Re(0001) contact to single-layer h-BN by ML-r2SCAN+rVV10 → unrelaxed work of adhesion 0.89 J/m²
Ta2Se contact to single-layer SnSe by ML-r2SCAN+rVV10 → unrelaxed work of adhesion 0.38 J/m²
NiSi2(111) contact to single-layer MoSi2N4 by ML-r2SCAN+rVV10 → unrelaxed work of adhesion 0.31 J/m²
TaC(100) contact to single-layer PtS2 by ML-r2SCAN+rVV10 → unrelaxed work of adhesion 1.27 J/m²
monolayer ZrNCl on PdBi2 by ML-r2SCAN+rVV10 → unrelaxed work of adhesion 0.29 J/m²
Pd(111) contact to single-layer ZrS3 by ML-r2SCAN+rVV10 → unrelaxed work of adhesion 1.81 J/m²
monolayer HfSe2 on Ti(10-11) by ML-r2SCAN+rVV10 → unrelaxed work of adhesion 2.43 J/m²
RhTe2 contact to single-layer SnO by ML-r2SCAN+rVV10 → unrelaxed work of adhesion 0.33 J/m²
monolayer WSSe (S side down) on IrO2(110) by ML-r2SCAN+rVV10 → unrelaxed work of adhesion 0.54 J/m²
Tl(10-10) contact to single-layer Bi2Te3 by ML-r2SCAN+rVV10 → unrelaxed work of adhesion 0.45 J/m²
Pb(111) contact to single-layer ZrNCl by ML-r2SCAN+rVV10 → unrelaxed work of adhesion 0.33 J/m²
Co(0001) contact to single-layer α-In2Se3 (octahedral In down) by ML-r2SCAN+rVV10 → unrelaxed work of adhesion 2.21 J/m²
monolayer SnSe2 on Ir(110) by ML-r2SCAN+rVV10 → unrelaxed work of adhesion 4.90 J/m²
Ta2Se contact to single-layer GeSe by ML-r2SCAN+rVV10 → unrelaxed work of adhesion 0.36 J/m²
Ni(111) contact to single-layer α-In2Se3 (octahedral In down) by ML-r2SCAN+rVV10 → unrelaxed work of adhesion 1.91 J/m²
monolayer WSe2 on HfTe2 by ML-r2SCAN+rVV10 → unrelaxed work of adhesion 0.26 J/m²